Machine-learning estimates for materials that may not exist:

Ni₂SnSi₂ (space group P4/mbm, No. 127) by ML-r2SCAN -> estimated band gap 0.00 eV
Nb3V5Si2O20 (space group C2) by ML-r²SCAN+U -> estimated band gap 0.74 eV
FrHgBr₂Cl (space group P4/mmm, No. 123) by ML-r²SCAN+rVV10 -> estimated band gap 0.00 eV
Li₅B₅Pd₁₂SeS₁₁ (space group P-1, No. 2) by ML-r2SCAN -> estimated band gap 0.22 eV
Ta8Nb4C9Cl6 (space group P-3m1) by ML-vdW-DF3-opt2 -> estimated band gap 0.00 eV
K2CeI4Br2 (space group C2/m) by ML-r²SCAN+rVV10 -> estimated band gap 0.93 eV
Ba₂OSe (space group Pnma, No. 62) by ML-r2SCAN -> estimated band gap 2.47 eV
Gd6SeO12 (space group R-3) by ML-r2SCAN -> estimated band gap 2.40 eV
CaTi₃Cu₆Ag₂ (space group P2/m, No. 10) by ML-r2SCAN -> estimated band gap 0.00 eV
ScTa₄ (space group I4/m, No. 87) by ML-r2SCAN -> estimated band gap 0.00 eV
LaIr₁₁Ni (space group C2/m, No. 12) by ML-r2SCAN -> estimated band gap 0.00 eV
GeSi₁₃C₁₄ (space group Pmm2, No. 25) by ML-r²SCAN+rVV10 -> estimated band gap 1.77 eV
CdMnPBr (space group Pna21) by ML-r2SCAN -> estimated band gap 1.73 eV
V3O7 (space group I212121) by ML-r²SCAN+rVV10 -> estimated band gap 0.07 eV
BiTaO4 (space group Pbca) by ML-r2SCAN -> estimated band gap 3.49 eV
RhPt2B6 (space group Immm) by ML-r2SCAN -> estimated band gap 0.00 eV